These calculated values have been blurred a little, so none is exact.

System: the Y-Y pair (Y$_{\mathrm{Ti}}$–Y$_{\mathrm{Ti}}$) in anatase (titanium dioxide) (remark: the host may rearrange around Y_Ti–Y_Ti(+1)); functional: approximate HSE06; (+/0) defect level below the bottom of the conduction band: 2.27 eV.
Evaluating the valence band offset (Si$_{0.375}$Ge$_{0.625}$ relative to Ge) for a Si$_{0.375}$Ge$_{0.625}$/Ge heterostructure, (110) orientation, at the in-plane lattice constant of Si$_{0.25}$Ge$_{0.75}$ with approximate HSE06 + spin-orbit coupling gives about -0.45 eV.
With approximate HSE06, the complex binding energy (E$_{F}$ = E$_{v}$ + E$_{g}$/2, energy cost of separating the pair) for the Hf-Si pair (Hf$_{\mathrm{Al}}$–Si$_{\mathrm{Al}}$) in rhombohedral LAO is about 0.0 eV.
Property: complex binding energy ((N$_{\mathrm{O}}$-H$_{\mathrm{i}}$) (q = +4) formed from N$_{\mathrm{O}}$ (q = +3) + H$_{\mathrm{i}}$ (q = +1), energy cost of separating the pair); system: the N-H pair (N$_{\mathrm{O}}$–H$_{\mathrm{i}}$) in alpha-aluminum oxide (No. 167) (remark: N_O–H_i(+4) may not be converged; the host may rearrange around N_O–H_i(+4)); approximate r2SCAN value: -1.02 eV.
[approximate r2SCAN] The migration energy (E$_{m}$) for three-dimensional transport for Hf hopping between interstitial positions in anatase titanium dioxide (No. 141, charge state +4) is about 1.96 eV.
The Schottky barrier Φ$_{p}$ obtained with approximate r²SCAN+rVV10 with HSE06 band edges for the RhTe$_{2}$/single-layer MoSi$_{2}$N$_{4}$ contact (remark: this method failed a lab check: a barrier's change between two contacts, against spectra) is 1.00 eV.
Applied to Ge on Al's site next to Hf on Al's site in α-Al2O3 (R-3c), approximate HSE06 gives the complex binding energy (neutral defects, energy cost of separating the pair) as about 3.13 eV.
With approximate r2SCAN, the metastable (2+/+) defect level above the top of the valence band for the Ba-Y pair (Ba$_{\mathrm{Hf}}$–Y$_{\mathrm{Hf}}$) in monoclinic hafnia (remark: the host may rearrange around Ba_Hf–Y_Hf(+2)) is 0.0 eV.
